These calculated values have been blurred a little, so none is exact

4H-SiC, Al_Si–B_C pair; approximate HSE06; (0/−1) CTL above the VBM: 0.72 eV
cubic Y2O3 (Ia-3), Ca on Y's site next to F on O's site; approximate HSE06 (remark: a level of Ca_Y–F_O(-1) may be missing); (0/−1) CTL above the VBM: 5.5 eV